Approximate values: calculated results with some random noise added.

For phosphorus substituted for nitrogen at the interface of AlN grown on GaN(0001) (2.85×10¹⁴ per cm²), the solute energy within AlN referenced to that within GaN expected from approximate HSE06 is 1.30 eV.
For the partitioning energy (bulk Si0.75Ge0.25 minus bulk Si) for Se in place of Ge or Si at the interface of Si0.75Ge0.25 on Si(110) (1.19×10¹⁴ per cm²) (remark: the alloy is an ordered stand-in), the approximate HSE06 value is about -0.12 eV.
The approximate r2SCAN data give the solute energy within In0.5Al0.5P referenced to that within In0.5Ga0.5P for tellurium substituted for phosphorus at the interface of In0.5Al0.5P grown on In0.5Ga0.5P(001) (1.55×10¹⁴ per cm²) as 0.05 eV.
Within approximate r2SCAN, the partitioning energy (bulk Si0.75Ge0.25 minus bulk Si) for Se_Ge or Se_Si at the Si0.75Ge0.25/Si(110) interface (1.19×10¹⁴ per cm²) (remark: the alloy is an ordered stand-in) comes to about -0.13 eV.
At the approximate HSE06 level, the solute energy within In0.5Al0.5As referenced to that within In0.5Ga0.5As for Se in place of As at the interface of In0.5Al0.5As on In0.5Ga0.5As(001) (1.44×10¹⁴ per cm²) is 0.1 eV.
Modelling a substitutional Cd impurity (Ga or In site) at the In0.5Ga0.5As/InP(001) interface (1.43×10¹⁴ per cm²) with approximate r2SCAN, one finds that the solute energy within In0.5Ga0.5As referenced to that within InP is -0.24 eV.
If approximate HSE06 is used for selenium substituted for arsenic at the interface of AlAs grown on GaAs(001) (1.56×10¹⁴ per cm²), the resulting solute energy within AlAs referenced to that within GaAs is -0.2 eV.
Turning to a substitutional Te impurity (As or P site) at the In0.5Ga0.5As/InP(001) interface (1.43×10¹⁴ per cm²), the approximate r2SCAN solute energy within In0.5Ga0.5As referenced to that within InP amounts to about -0.08 eV.
The approximate r2SCAN result for the solute energy within AlAs referenced to that within GaAs of carbon substituted for arsenic at the interface of AlAs grown on GaAs(001) (1.56×10¹⁴ per cm²) is -0.3 eV.
For Cd in place of Ga or In at the interface of In0.25Ga0.75N on GaN(0001) (2.85×10¹⁴ per cm²) (remark: a nearly equal site gives another shift), approximate r2SCAN gives the solute energy within In0.25Ga0.75N referenced to that within GaN as about -0.26 eV.
Estimated partitioning energy (bulk Si0.75Ge0.25 minus bulk Si) for interstitial F at the Si0.75Ge0.25/Si(110) interface (1.19×10¹⁴ per cm²) (remark: the alloy is an ordered stand-in) (approximate r2SCAN): 0.01 eV.
We report the approximate r2SCAN solute energy within Al0.25Ga0.75As referenced to that within GaAs for a substitutional Zn impurity (Al or Ga site) at the Al0.25Ga0.75As/GaAs(001) interface (1.56×10¹⁴ per cm²) as about 0.07 eV.
According to approximate r2SCAN, the transfer energy from bulk Si to bulk Ge for Li as an interstitial at the interface of Ge on Si(001) (1.69×10¹⁴ per cm²) equals 0.08 eV.
Entry for a substitutional Se impurity (As or P site) at the In0.5Ga0.5P/GaAs(001) interface (1.56×10¹⁴ per cm²): approximate r2SCAN solute energy within In0.5Ga0.5P referenced to that within GaAs = about -0.13 eV.
In this work, the partitioning energy (bulk Si0.5Ge0.5 minus bulk Si) for Pb_Ge or Pb_Si at the Si0.5Ge0.5/Si(111) interface (1.95×10¹⁴ per cm²) (remark: the alloy is an ordered stand-in) at the approximate r2SCAN level is -0.08 eV.
The short answer is that the approximate HSE06 partitioning energy (bulk Si0.5Ge0.5 minus bulk Si) for Be_Ge or Be_Si at the Si0.5Ge0.5/Si(001) interface (1.69×10¹⁴ per cm²) (remark: the alloy is an ordered stand-in) is -0.65 eV.
